Estimates only: a machine-learned model predicted what each named method would give, and no value below is a calculation or measurement. Some random noise has been added.

The pairwise binding energy obtained with estimated HSE06 for a defect pair in SiGe, ordered as zinc blende (the real alloy is random) with one Li atom in place of a host Si atom next to Ag at a site normally held by Si (remark: all defects neutral) is 0.7 eV.
The estimated HSE06 number for the defect-defect binding energy of a complex of the Ga-on-Si substitution and Fe at a site normally held by Ge at nearest-neighbour separation in SiGe (remark: all defects neutral) is about 0.1 eV.
Here the association energy (energy released on pairing, with all species neutral) for Si (Fd-3m) containing a substitutional La atom and interstitial C as nearest neighbours is given by estimated HSE06 as about 1.55 eV.
The complex binding energy (sum of the two neutral formation energies minus that of the neutral pair) that estimated HSE06 assigns to ZnS (F-43m) containing the Ag_i defect and an extra Ti atom between lattice sites as nearest neighbours is 1.17 eV.
For the Ba_B substitutional defect and Zn occupying one B site side by side in cubic BN, the binding energy (separated minus paired, all defects neutral) expected from estimated HSE06 is about 1.4 eV.
The estimated HSE06 functional places the binding energy for a single N interstitial paired with an extra Hf atom between lattice sites at nearest-neighbour distance in Ge (remark: all defects neutral) at about 2.9 eV.
Within estimated HSE06, the binding energy (neutral pair relative to its separate neutral parts, positive if bound) for substitutional Sn on the Si site in the first coordination shell of substitutional Fe on the Ge site in SiGe, ordered as zinc blende (the real alloy is random) comes to 0.14 eV.
As for Zn(0001) on SrMoO4(001) (scheelite structure) with B at a coverage of 1/2 ML where the two meet (remark: not checked against measurements), the relaxed work of separation (impurity left on the energetically preferred surface) with estimated r2SCAN comes out at 0.4 J/m².
The neutral-pair binding energy obtained with estimated HSE06 for the nearest-neighbour pair of H at a site normally held by O and Se at a site normally held by O in monoclinic ZrO2 is 0.9 eV.
In this work, the total binding energy for the CN2V cluster in Ge (remark: all defects neutral) at the estimated HSE06 level is 3.5 eV.
For orthorhombic Si2N2O with Bi at a site normally held by N sitting right next to Ge at a site normally held by Si (remark: all defects neutral), we find the estimated HSE06 pair binding energy to be 0.8 eV.
For interstitial Ti and an interstitial vanadium atom side by side in Si, estimated HSE06 gives the binding energy (drop in energy from two distant neutral defects to one neutral pair) as 1.32 eV.
Within estimated r2SCAN, the segregation energy per dopant atom for the Te-on-Si substitution placed at the Sc3In-on-Si(110) interface (remark: an idealized interface) comes to -2.3 eV.
Property: neutral-state binding energy; system: the C-on-Si substitution and a single N interstitial side by side in SiGe; estimated HSE06 value: about 0.5 eV.
The pairwise binding energy that estimated HSE06 assigns to a pair of adjacent defects in orthorhombic Si2N2O comprising an interstitial Pd atom and substitutional As on the O site (remark: all defects neutral) is 4.18 eV.
Going by estimated HSE06, the total binding energy (fully separated minus clustered, neutral charge states throughout) for the vacancy-centred MgZn3V cluster in Ge (Fd-3m) should be about 3.93 eV.
Based on estimated r2SCAN, the film-substrate work of separation (including relaxation, with the impurity remaining on the surface where it is more stable) for Ir(111) bonded to tetragonal zirconia-type HfO2(101) with 4.5e14 S atoms per square centimetre in between (remark: not checked against measurements) is estimated at about 0.1 J/m².
